Estimated by a model fitted to DFT

{"compound": "SrHg(111)/In(101)", "method": "ML-r2SCAN+rVV10", "interfacial work of separation [J m-2]": 1.29}
{"compound": "cubic C(110)/PbS(100)", "method": "ML-r2SCAN+rVV10", "interfacial work of separation [J m-2]": 1.44}
{"compound": "Ta(110) in contact with sinoite-type Si2N2O(010)", "method": "ML-r2SCAN+rVV10", "remark": "this method failed its lab check", "interfacial work of separation [J m-2]": 2.91}
{"compound": "Zr3AlN(001)/LaPd3(110)", "method": "ML-r2SCAN+rVV10", "interfacial work of separation [J m-2]": 3.6}
{"compound": "P213 CoSi(110) on Imma BaAg2(112)", "method": "ML-r2SCAN+rVV10", "interfacial work of separation [J m-2]": 2.01}
{"compound": "La(001) in contact with rhenium diboride-type ReB2(10−10)", "method": "ML-r2SCAN+rVV10", "remark": "this method has passed no lab check, and failed one on pairs that react", "interfacial work of separation [J m-2]": 3.31}
{"compound": "ScSi(010)/In(101)", "method": "ML-r2SCAN+rVV10", "interfacial work of separation [J m-2]": 1.53}
{"compound": "Al3Sc(111) in contact with MnP-type NiGe(011)", "method": "ML-r2SCAN+rVV10", "remark": "this method has passed no lab check, and failed one on pairs that react", "interfacial work of separation [J m-2]": 2.36}
{"compound": "V(110)/LaCuOSe(100)", "method": "ML-r2SCAN+rVV10", "remark": "this method failed a lab check: work of separation", "interfacial work of separation [J m-2]": 2.62}
{"compound": "Mo3Si(110)/PbS(110)", "method": "ML-r2SCAN+rVV10", "remark": "this method failed a lab check: work of separation", "interfacial work of separation [J m-2]": 2.45}
{"compound": "ThTe(110)/cubic ZnS(110)", "method": "ML-r2SCAN+rVV10", "remark": "this method failed a lab check: work of separation", "interfacial work of separation [J m-2]": 1.38}
{"compound": "PdAs2(111)/TiGe2(010)", "method": "ML-r2SCAN+rVV10", "interfacial work of separation [J m-2]": 2.28}